Surrogate-model predictions

* PtSi(100)/Er(10$\bar{1}$0) junction: surrogate r2SCAN+rVV10 work of interfacial separation 3.79 J m⁻²
* ferroelectric orthorhombic HfO$_2$(110)/TbN(100) junction: surrogate r2SCAN+rVV10 work of interfacial separation 2.01 J m⁻²
* La$_{10}$Si$_8$O$_3$(10$\bar{1}$0)/ZnSb$_2$O$_6$(101) junction: surrogate r2SCAN+rVV10 (remark: this method failed a lab check: work of separation) work of interfacial separation 3.26 J m⁻²
* K(110) on top of LaGaO$_3$(010) (orthorhombic perovskite structure): surrogate r2SCAN+rVV10 (remark: this method failed a lab check: a work of adhesion's change between two substrates) work of separation (WoS) 1.69 J m⁻²
* P4/nmm TmOI(001) on I41/a CaMoO4(001): surrogate r2SCAN+rVV10 work of interfacial separation 0.3 J m⁻²
* RhSi(100)/Na$_2$Se(110) junction: surrogate r2SCAN+rVV10 (remark: this method failed a lab check: work of separation) work of interfacial separation 0.88 J m⁻²
* AlN(10$\bar{1}$0)/GeF$_2$(101) junction: surrogate r2SCAN+rVV10 work of interfacial separation 2.15 J m⁻²
* Pd(001) on top of Ni$_2$Si(210) (Co2Si structure): surrogate r2SCAN+rVV10 (remark: this method has passed no lab check, and failed one on pairs that react) work of separation (WoS) 4.15 J m⁻²
* ScSb(100)/NbAu$_2$(10$\bar{1}$1) junction: surrogate r2SCAN+rVV10 work of interfacial separation 2.06 J m⁻²
* Pm-3m HoRh(100) on Pnma Nb2C(100): surrogate r2SCAN+rVV10 work of interfacial separation 4.37 J m⁻²
* P63/mmc Lu(0001) on Im-3m Na(111): surrogate r2SCAN+rVV10 work of interfacial separation 1.11 J m⁻²
* Pm-3m CsPbBr3(100) on R-3c LaAlO3(01-12): surrogate r2SCAN+rVV10 work of interfacial separation 1.08 J m⁻²
* Fm-3m Co2FeAl(110) on P63/mmc Ta2GaC(0001): surrogate r2SCAN+rVV10 work of interfacial separation 5.13 J m⁻²
* SiTe$_2$(0001)/HfH$_2$(112) junction: surrogate r2SCAN+rVV10 work of interfacial separation 1.85 J m⁻²
* Ti(10$\bar{1}$0)/HfSi$_2$(010) junction: surrogate r2SCAN+rVV10 work of interfacial separation 4.79 J m⁻²
* Au(001) on top of Ni$_2$B(101) (CuAl2 structure): surrogate r2SCAN+rVV10 (remark: this method has passed no lab check, and failed one on pairs that react) work of separation (WoS) 3.03 J m⁻²
* SrTl(110)/Pt$_2$Si(100) junction: surrogate r2SCAN+rVV10 work of interfacial separation 2.7 J m⁻²
* WN(10$\bar{1}$0)/NaBr(100) junction: surrogate r2SCAN+rVV10 (remark: this method failed a lab check: work of separation) work of interfacial separation 0.36 J m⁻²
* P6/mmm VB2(10-12) on Cmc21 Sr2Nb2O7(010): surrogate r2SCAN+rVV10 (remark: this method failed a lab check: work of separation) work of interfacial separation 1.69 J m⁻²
* Hf(0001) on Co-ended CoSi(111) (FeSi structure): surrogate r2SCAN+rVV10 (remark: this method has passed no lab check, and failed one on pairs that react) work of separation (WoS) 4.47 J m⁻²
* Pt$_3$Ge(112)/LiZnP(110) junction: surrogate r2SCAN+rVV10 (remark: this method failed a lab check: work of separation) work of interfacial separation 1.94 J m⁻²
* P63/mmc NiSb(0001) on R-3m PtTe(0001): surrogate r2SCAN+rVV10 work of interfacial separation 2.18 J m⁻²
* LaOCl(001)/hexagonal CuAlO$_2$(10$\bar{1}$0) junction: surrogate r2SCAN+rVV10 work of interfacial separation 0.27 J m⁻²
* R-3m RbLaSe2(0001) on P21/c Ba2Bi2O5(100): surrogate r2SCAN+rVV10 work of interfacial separation 0.36 J m⁻²